Approximate values from a learned model for materials that may not exist (not calculations)

ML-r2SCAN with HSE06 band edges run on BaScAlCoO3F5 [P21], F vacancy (remark: further charges may be stable) finished: (1−/0) CTL above the VBM = 3.65 eV
ML-DD-RSH-CAM run on ordered In₀.₅Al₀.₅Sb [I4̄2d], Mg on the In site (remark: further charges may be stable) finished: (1−/0) CTL above the VBM = 0.00 eV
ML-DFT-HSE06 run on HfW₂O₈ [P2₁3], Ru on the Hf site (remark: further charges may be stable) finished: (1−/0) CTL above the VBM = 2.66 eV
ML-r2SCAN with HSE06 band edges run on AlF3 [R-3c], interstitial Pt (remark: further charges may be stable) finished: (1−/0) CTL above the VBM = 7.72 eV
ML-r2SCAN with HSE06 band edges run on Zr2N2Se [P63/mmc], Fe on Zr's site (remark: further charges may be stable) finished: (1−/0) CTL above the VBM = 0.27 eV
ML-DFT-HSE06 run on Lu₅GaS₉ [P1̄], Mg on the Ga site (remark: further charges may be stable) finished: (1−/0) CTL above the VBM = 0.41 eV
ML-DFT-HSE06 run on ScN [Fm-3m], Si on Sc's site (remark: further charges may be stable) finished: (1−/0) CTL above the VBM = 1.30 eV
ML-r2SCAN with HSE06 band edges run on LiTlO2 [R-3m], Mg on Tl's site (remark: further charges may be stable) finished: (1−/0) CTL above the VBM = 0.58 eV
ML-DFT-HSE06 run on Na₂SO₃ [P3̄], vacancy on the O sublattice (remark: further charges may be stable) finished: (1−/0) CTL above the VBM = 5.41 eV
ML-DFT-HSE06 run on Ba₅SnTe₆ [C2/m], Sn-on-Te antisite (remark: further charges may be stable) finished: (1−/0) CTL above the VBM = 1.44 eV
ML-DFT-HSE06 run on cuprite Cu₂O, Cl on the O site (remark: further charges may be stable) finished: (1−/0) CTL above the VBM = 1.22 eV
ML-DFT-HSE06 run on Na₃CuTe₂ [Ibam], vacancy on the Cu sublattice (remark: further charges may be stable) finished: (1−/0) CTL above the VBM = 0.25 eV
ML-DFT-HSE06 run on RbNiH·H₂Ni [Cmc2₁], Mn on the Ni site (remark: further charges may be stable) finished: (1−/0) CTL above the VBM = 1.43 eV
ML-r2SCAN+rVV10 with HSE06 band edges run on AuPS4 [P-1], F on S's site (remark: further charges may be stable) finished: (1−/0) CTL above the VBM = 1.35 eV
ML-DFT-HSE06 run on ZnSnO₃ [R3̄], vanadium on the Zn site (remark: further charges may be stable) finished: (1−/0) CTL above the VBM = 3.73 eV
ML-DD-RSH-CAM run on Ag₂CdGeS₄ [I4̄2m], N on the S site (remark: further charges may be stable) finished: (1−/0) CTL above the VBM = 1.06 eV